Zn$_{2}$Al(AgF$_{4}$)$_{2}$F$_{6}$ (P6$_{3}$/m, no. 176) / ML-r2SCAN+rVV10 / formation energy -2.13 eV atom⁻¹
Be6N2Te3 (R-3c), at 300 K / ML-r2SCAN+rVV10 / κ$_{L}$ (isotopically pure) 10.2 W/m-K
MgCd$_{8}$TeS$_{8}$ (P$\bar{3}$1m, no. 162) / ML-r²SCAN (remark: without LO-TO splitting) / maximum zone-center phonon frequency (no LO-TO splitting) 289 cm^-1
Bi2TeS2 (R3m) / ML-HSE / clamped-ion dielectric permittivity ε(∞) 14.5
RbBa$_{2}$ReN$_{4}$ (C2/c, no. 15) / ML-HSE / predicted VBM–CBM gap 2.99 eV
amorphous As oxynitride with 36% N / ML-HSE (remark: a learned potential made the glass) / predicted gap with tail states 3.15 eV
PdZr$_{2}$S$_{4}$ (Cm, no. 8), (021)-oriented surface / ML-r²SCAN / valence band maximum below the vacuum level 5.45 eV
Sr$_{5}$GeP$_{2}$ (P2$_{1}$2$_{1}$2$_{1}$, no. 19), phosphorus interstitial (P$_{i}$) / ML-HSE (remark: further charges may be stable) / (+1/0) CTL above the VBM 0.39 eV